Rough figures, taken from calculations and perturbed at random

compound; symmetry; system; method; remark; result
monoclinic HfO2; -; complex of one Cu atom in an interstitial position and a single C atom replacing O at nearest-neighbour separation; approximate HSE06; "C_O–Cu_i(+5) may not be converged; the host may rearrange around C_O–Cu_i(+4); a level of C_O–Cu_i may be missing"; transition level below conduction band (+5/+4) 3.21 eV
4H-SiC; -; Ga on Si's site next to Ga on Si's site; approximate HSE06; -; defect-pair binding energy for Ga_Si(-1) + Ga_Si(0) → Ga_Si–Ga_Si(-1) 0.56 eV
CuAu-I ordered InGaAs2; -; complex of silicon at an indium site and a missing gallium atom, an ordered alloy; approximate HSE06; "Si_In–v_Ga can rearrange into a lower defect; v_Ga can rearrange into a lower defect"; fixed-charge binding energy for Si_In(+1) + v_Ga(-2) → Si_In–v_Ga(-1) 1.03 eV
BAs; F-43m; Ni atom at an interstitial site carrying total charge 0, zinc-blende; approximate HSE06; -; migration energy (in all three dimensions) 1.11 eV
zinc-blende ZnSe; -; Ni_i in charge state +1, unpaired electrons: 1; approximate r2SCAN; The search reached its limit of time before it had tried every likely hop, so a lower path is likelier than usual; migration enthalpy (in all three dimensions) 0.4 eV
wurtzite AlN; P63mc; S_N-V_N complex; approximate HSE06; -; binding energy (positive if they attract) (S_N(+1) + v_N(-1) → S_N–v_N(0)) 1.55 eV
HfZrO4; Pc; 1NN complex of a single Ga atom replacing Hf with the Mg-on-Hf substitution, an ordered alloy; approximate HSE06; "the host may rearrange around Ga_Hf–Mg_Hf(0); the host may rearrange around Mg_Hf(0)"; charge-neutral pair binding energy 1.19 eV
GaP; F-43m; -2 state of Si on the Ga site paired with a Ga vacancy, zinc-blende; approximate HSE06; -; rate-limiting migration barrier (in all three dimensions) 2.9 eV
β-Ga2O3; -; complex of substitutional sulfur on the oxygen sublattice and silicon in place of one gallium atom; approximate HSE06; -; binding energy (positive if they attract) (Fermi level at mid-gap) -0.64 eV
Al2O3; -; Ni interstitial, q = +2, corundum, unpaired electrons: 2; approximate r2SCAN; By the program's test, r2SCAN's top is a crossing of two electronic states, and not a smooth saddle; energy barrier for diffusion (excluding formation) (in all three dimensions) 3.1 eV
wurtzite GaN; -; first-neighbour pair formed by Cd occupying one Ga site and substitutional Cd on the Ga site; approximate HSE06; -; transition level above valence band (+1/0) 0.53 eV
crystalline InGaZnO4, with Ga and Zn ordered in rows; -; Li-on-Zn substitution next to Li at a site normally held by Zn; approximate HSE06; -; energy gain upon Li_Zn(-1) + Li_Zn(-1) → Li_Zn–Li_Zn(-2) -0.73 eV